Surrogate-model predictions

Within ML-r2SCAN+rVV10, WN(10-12) (P-6m2)/Bi2GeTe4(0001) (R-3m) (remark: this method failed a lab check: work of separation) is found to have a work of separation of 1.71 J/m^2.

Pm-3m TbMg(100) on Pm-3n Nb3Pt(110) was studied in ML-r2SCAN+rVV10, where its work of separation equals 3.59 J/m^2.